Estimated by a model fitted to DFT

We ran ML-predicted HSE06 on a tungsten–indium defect pair ($\mathrm{W_{Hf}}$–$\mathrm{In_{Hf}}$) in HZO (HfZrO$_{4}$) (Pc, monoclinic) (ordered arrangement of the alloy atoms) (remark: shallow levels aren't counted) and found that its charge-state transition level (4−/5−) referenced to the VBM is 5.43 eV.

We ran ML-HSE06 on a nitrogen–carbon defect pair ($\mathrm{N_{Ga}}$–$\mathrm{C_{N}}$) in hexagonal gallium nitride (remark: shallow levels aren't counted) and found that its charge-state transition level (+/0) referenced to the VBM is 1.63 eV.

When Sc on Si's site next to interstitial N in 4H-SiC (P63mc) is calculated with ML-estimated HSE06 (remark: shallow levels aren't counted), the charge-state transition level (−/2−) referenced to the VBM is 2.47 eV.

We ran ML-HSE06 on an indium–hafnium defect pair ($\mathrm{In_{Hf}}$–$\mathrm{Hf_{O}}$) in ferroelectric orthorhombic hafnium oxide and found that its binding energy of the complex for $\mathrm{Hf_{O}}$[4+] + $\mathrm{In_{Hf}}$[−] → ($\mathrm{Hf_{O}}$–$\mathrm{In_{Hf}}$)[3+] (positive = bound) is 1.65 eV.

When an interstitial vanadium atom neighboring a boron dopant on a silicon site in beta-silicon nitride (P6$_{3}$/m, hexagonal) is calculated with ML-estimated HSE06, the binding energy of the complex for E$_{F}$ = E$_{v}$ + E$_{g}$/2 (positive = bound) is 1.7 eV.

We ran ML-r²SCAN on diffusion of interstitial phosphorus in β-gallium oxide (-1 charge state) and found that its migration barrier is 1.02 eV.

When a potassium–phosphorus defect pair ($\mathrm{K_{i}}$–$\mathrm{P_{Si}}$) in diamond cubic silicon (Fd$\bar{3}$m, cubic) is calculated with surrogate HSE06, the binding energy of the complex for neutral pair from neutral constituents (positive = bound) is 0.08 eV.

When diffusion of interstitial niobium in monoclinic zirconia (+5 charge state) is calculated with ML-estimated r²SCAN, the migration barrier is 2.21 eV.